These calculated values have been blurred a little, so none is exact.

The value we adopt for the approximate r2SCAN (VASP, relaxed, k points: 6) ΔE_seg (bulk reference) of the aluminum dopant replacing germanium at site 3 of atomic plane 5 (coordinated by 1 Ge and 3 Si) at the interface between Si0.5Ge0.5 and amorphous Ti0.33(Si,Ge)0.67, sample 4 is -0.36 eV.
Based on approximate r2SCAN (VASP, relaxed), the ΔE_seg (bulk reference) for phosphorus incorporated interstitially in an amorphous Ti0.50(Si,Ge)0.50 film contacting Si0.5Ge0.5 (site 2 of sample 21, with 2 titanium, 3 germanium and 2 silicon neighbors) is estimated at about -1.54 eV.
Approximate r2SCAN (VASP, relaxed, spin orbit: False) puts the ΔE_seg (bulk reference) for the In_Si defect coordinated to 2 Ge and 2 Si at site 2 in plane 3 of Si0.5Ge0.5/a-Ti0.50(Si,Ge)0.50 junction sample 9 at about -0.85 eV.
[approximate r2SCAN (VASP, unrelaxed, k points: 3)] The ΔE_seg (bulk reference) for As substituting for Si in plane 4 (site 1, 4 Si neighbors) at the a-Ti0.50Si0.50/Si interface, wide sample 5 is about -0.52 eV.
